Surrogate-model predictions

At the estimated r²SCAN+rVV10 level, a fcc platinum(110)/β-Mn-type Mo3Al2C(110) stack shows an interfacial work of separation of 5.78 J m-2. At the estimated r²SCAN+rVV10 level, a cubic LaPb3(111)/monoclinic niobium diarsenide (10-1) stack shows an interfacial work of separation of 1.23 J m-2. At the estimated r²SCAN+rVV10 level, a trigonal Co2AlSi2(0001)/tetragonal barium trisulfide (101) stack (remark: this method failed a lab check: work of separation) shows an interfacial work of separation of 1.07 J m-2. According to estimated r²SCAN+rVV10, a hexagonal magnesium(10-10)/tetragonal TiAlN2(001) [rock salt (100)] stack has an interfacial work of separation of 1.27 J m-2. At the estimated r²SCAN+rVV10 level, an orthorhombic Pd2B(110)/monoclinic magnesium metavanadate (10-1) stack (remark: this method failed a lab check: work of separation) shows an interfacial work of separation of 0.86 J m-2. At the estimated r²SCAN+rVV10 level, a chalcopyrite silver aluminum telluride (110)/cubic cobalt(II) oxide (100) stack shows an interfacial work of separation of 0.71 J m-2. According to estimated r²SCAN+rVV10, a B2 YAg(111)/fcc platinum(111) stack has an interfacial work of separation of 3.95 J m-2. According to estimated r²SCAN+rVV10, an orthorhombic Bi2GeO5(110)/orthorhombic ZrGeTe4(010) stack has an interfacial work of separation of 0.33 J m-2. At the estimated r²SCAN+rVV10 level, a hexagonal SrPd5(10-10)/trigonal beryllium fluoride (10-10) stack (remark: this method failed a lab check: work of separation) shows an interfacial work of separation of 0.82 J m-2. At the estimated r²SCAN+rVV10 level, a fcc copper(100)/orthorhombic La3TaO7(110) stack (remark: this method failed a lab check: work of separation) shows an interfacial work of separation of 0.99 J m-2. At the estimated r²SCAN+rVV10 level, Fm-3m K2O(110) on F-43m GaAs(110) shows an interfacial work of separation of 0.9 J m-2. According to estimated r²SCAN+rVV10, an orthorhombic SrSn(111)/trigonal Co2AlSi2(0001) stack has an interfacial work of separation of 1.72 J m-2. According to estimated r²SCAN+rVV10, a monoclinic zinc diarsenide (100)/orthorhombic Rb2Se3(010) stack has an interfacial work of separation of 0.43 J m-2. At the estimated r²SCAN+rVV10 level, a CsCl-type NdCd(100)/L12 ScRh3(100) stack shows an interfacial work of separation of 4.64 J m-2. According to estimated r²SCAN+rVV10, a cubic calcium fluoride (111)/rhombohedral gallium oxide (0001) stack has an interfacial work of separation of 0.67 J m-2. According to estimated r²SCAN+rVV10, R-3m Sb2Te2Se(0001) on Pnma GeS(001) has an interfacial work of separation of 0.23 J m-2. At the estimated r²SCAN+rVV10 level, a trigonal CaCd2P2(0001)/orthorhombic magnesium silicon nitride (010) stack shows an interfacial work of separation of 0.95 J m-2. According to estimated r²SCAN+rVV10, P63/mcm Y5Ge3(0001) on P-62m CaAgP(10-10) (remark: this method failed a lab check: work of separation) has an interfacial work of separation of 2.38 J m-2. According to estimated r²SCAN+rVV10, a cubic Nb3Pt(111)/cubic copper(I) chloride (111)A stack (remark: this method failed a lab check: work of separation) has an interfacial work of separation of 2.66 J m-2. According to estimated r²SCAN+rVV10, a rhombohedral lanthanum aluminate (11-20)/palmierite-type strontium orthovanadate (01-12) stack has an interfacial work of separation of 1.29 J m-2. According to estimated r²SCAN+rVV10, Cu3Au(111) on N-ended Ti3AlN(001) (antiperovskite structure) (remark: this method has passed no lab check, and failed one on pairs that react) has an interfacial work of separation of 2.68 J m-2. According to estimated r²SCAN+rVV10, a rhombohedral Pt3Te4(0001)/titanium disilicide (021) [Cmcm] stack has an interfacial work of separation of 0.84 J m-2. According to estimated r²SCAN+rVV10, a cubic lead selenide (100)/orthorhombic LaAsTe(101) stack has an interfacial work of separation of 0.66 J m-2. According to estimated r²SCAN+rVV10, the MgB-terminated magnesium diboride (10−14)/ruthenium(0001) interface (remark: this method has passed no lab check, and failed one on pairs that react) has an interfacial work of separation of 3.57 J m-2. According to estimated r²SCAN+rVV10, Pa-3 ZnSe2(100) on Fm-3m RbF(100) has an interfacial work of separation of 0.21 J m-2. According to estimated r²SCAN+rVV10, an antiperovskite Na3OCl(110)/perovskite yttrium scandate (100) stack has an interfacial work of separation of 0.82 J m-2. According to estimated r²SCAN+rVV10, the Mo-terminated molybdenum diboride (0001)/ruthenium(0001) interface (remark: this method has passed no lab check, and failed one on pairs that react) has an interfacial work of separation of 5.48 J m-2. At the estimated r²SCAN+rVV10 level, P63/mmc NiAs(10-11) on Fm-3m Pt(100) shows an interfacial work of separation of 3.45 J m-2. At the estimated r²SCAN+rVV10 level, an orthorhombic Ta5B6(010)/β-CdUO4(010) stack (remark: this method failed a lab check: work of separation) shows an interfacial work of separation of 1.65 J m-2. At the estimated r²SCAN+rVV10 level, a γ′-Cu3Al(100)/face-centered cubic silver(111) stack shows an interfacial work of separation of 2.36 J m-2. According to estimated r²SCAN+rVV10, a tetragonal trinickel phosphide (100)/cubic lithium iodide (110) stack (remark: this method failed a lab check: work of separation) has an interfacial work of separation of 0.82 J m-2. According to estimated r²SCAN+rVV10, a tetragonal molybdenum disilicide (110)/hexagonal Mo2GaC(0001) stack has an interfacial work of separation of 5.03 J m-2.